Estimates for ideal, clean interfaces

Within ML-r2SCAN+rVV10, P4/mmm NbRu(101) on Fm-3m Th(111) is found to have a work of separation (WoS) of 3.4 J m⁻². hexagonal Zn(101̄0) grown on trigonal ZrS₂(0001) was studied in ML-r2SCAN+rVV10 (remark: this method failed a lab check: work of separation), where its work of separation (WoS) equals 0.47 J m⁻². tetragonal CuAu(110) grown on cubic Mo₃Ga(111) was studied in ML-r2SCAN+rVV10, where its work of separation (WoS) equals 3.59 J m⁻². cubic CoGa(110) grown on orthorhombic GdScO₃(100) was studied in ML-r2SCAN+rVV10 (remark: this method failed a lab check: work of separation), where its work of separation (WoS) equals 1.24 J m⁻². Nb(110)/TaSi₂(112̄1) was studied in ML-r2SCAN+rVV10 (remark: this method has passed no lab check, and failed one on pairs that react), where its interfacial cleavage energy equals 4.17 J m⁻². cubic ScB₁₂(110) grown on cubic RuSi(110) was studied in ML-r2SCAN+rVV10 (remark: this method failed a lab check: work of separation), where its work of separation (WoS) equals 3.37 J m⁻². Within ML-r2SCAN+rVV10, cubic MgAu(110) grown on orthorhombic Hf₃AlN(001) is found to have a work of separation (WoS) of 2.34 J m⁻². cubic Nb₃Pt(100) grown on orthorhombic PtGe₂(010) was studied in ML-r2SCAN+rVV10, where its work of separation (WoS) equals 3.41 J m⁻².